compound  space group  case  method  remark  result
Y4PtGa3  Imm2  -  ML-r2SCAN  -  bulk elastic modulus 77 GPa
yttrium aluminum sulfide (Y3AlS6)  Cmc2_1  -  ML-r2SCAN  without LO-TO splitting  highest phonon wavenumber at q = 0 (without LO–TO splitting) 462 1/cm
francium oxide (Fr2O3)  Cmc2_1  -  ML-r2SCAN  -  bulk elastic modulus 18.6 GPa
ordered Ba1.5Sr0.5Sn  Ibam  paired Ba-on-Sr and Sr-on-Ba antisites, charge: 0  ML-r2SCAN  -  formation energy of a close antisite pair 0.02 eV
Zn3Si2SnSb6  F222  300 K  ML-r2SCAN+rVV10  -  lattice thermal conductivity κ_pure of isotopically pure material 10.8 W/(m K)
CaSnZnAl  F-43m  neutral Sn vacancy, Sn-rich  ML-r2SCAN  -  formation enthalpy 0.25 eV
CeCrF6  P312  -  ML-r2SCAN+U  -  estimated VBM–CBM gap 1.57 eV
lanthanum silver tin telluride (La2Ag3SnTe6)  C2/m  -  ML-r2SCAN  -  plasma energy ħω_p 1.86 eV
BaY2Cd2O6  I4/mmm  at 300 K  ML-r2SCAN  -  lattice thermal conductivity κ_pure of isotopically pure material 3.2 W/(m K)
La2ZrBi3PtRh3  R3m  -  ML-r2SCAN  -  estimated VBM–CBM gap 0.00 eV
Ga2Si2O7  C2/m  paired O-on-Si and Si-on-O antisites, charge: 0  ML-r2SCAN  -  formation energy of a close antisite pair 11.49 eV
R-3m RbHoSe2(0001) on Ia-3 Y2O3(110)  -  -  ML-r2SCAN+rVV10 with HSE06 band edges  4f levels left out  valence-band offset (film minus the substrate) 2.66 eV
beta-W  -  isolated Pt solute atom  ML-r2SCAN  -  ΔH_sol (elemental solute reference) -0.06 eV
a-Ag18Ge13Se31S38  -  -  ML-r2SCAN+rVV10  a learned potential made the glass  formation energy -0.06 eV per atom
cadmium indium oxide (CdIn2O4)  Fd-3m  -  ML-r2SCAN  -  static k value 10.1
amorphous 49.2WO3·23HfO2·9.3Al2O3·18.6SnO2  -  -  ML-r2SCAN+rVV10  a learned potential made the glass  formation energy -2.55 eV per atom
ErSi/AlN (10-10)  -  -  ML-r2SCAN  -  interface energy per unit area 1.81 J m-2
Ca0.5Pb0.5TiO3/AgTa0.5Nb0.5O3 on LSAT(001)  -  -  an ML model of a dielectric-dependent hybrid + spin-orbit coupling  this method failed a lab check  conduction-band offset (second layer minus the first layer) -0.33 eV
amorphous Nb49Zr36Hf15 oxide  -  -  ML-r2SCAN+rVV10  a learned potential made the glass  Young's modulus E 104 GPa
amorphous 66.7La2O3·33.3MgO  -  -  ML-r2SCAN  a learned potential made the glass  static dielectric constant ε0 24.9
ZrIrP  P21/m  (101) surface  ML-r2SCAN  -  workfunction 3.67 eV
Sr  Im-3m  dilute Sn solute  ML-r2SCAN  -  ΔH_sol (elemental solute reference) -1.18 eV
CdAg2GeSe4  I-42m  Sb at the Ge position  ML-r2SCAN+rVV10 with HSE06 band edges  further charges may be stable  charge-state transition level (0/1+) referenced to the VBM 0.70 eV
Sr3LaAl2Ge8Pt6  P-4m2  -  ML-r2SCAN  -  elastic shear modulus 36.0 GPa
ordered Hf0.5Ti0.5Sb0.5P0.5  P6_3mc  (10-10)-oriented surface  ML-RPBE  -  N adsorption energy (RPBE) -0.76 eV
a-Zr0.57Hf0.37Ba0.06O0.852N0.726  -  -  ML-r2SCAN with HSE06's shift  a learned potential made the glass; this method failed a lab check  estimated Tauc-plot optical bandgap 3.12 eV
YB12 (100)/RbTmO2 (0001)  -  -  ML-r2SCAN+rVV10 with HSE06 band edges  this method failed a lab check; 4f levels left out  barrier height ΦBn 4.34 eV
amorphous 35.1Ta2O5·64.9BaO  -  -  ML-r2SCAN  a learned potential made the glass  static dielectric constant ε0 14.0
Pb5S2Br6 bilayer  -  -  ML-r2SCAN+rVV10  this method failed a lab check  separation work 0.256 J m-2
lead tin oxide (PbSn2O5)  Pmmn  (011)-oriented surface, from the bulk band edges  ML-HSE06  -  ionization potential (IP) 6.61 eV
interface between amorphous Al0.8Ca0.2O1.4 and 4H-SiC  -  -  ML-r2SCAN with hybrid band edges  a learned potential made the glass; this method failed a lab check  conduction band discontinuity (barrier for electrons) 0.87 eV
titanium silver antimonide (Ti2Ag3Sb)  Cmmm  (131)-oriented surface  an ML model of the study of adsorption in HSE06 (starting from r2SCAN's structures)  -  H adsorption energy (HSE06) -0.73 eV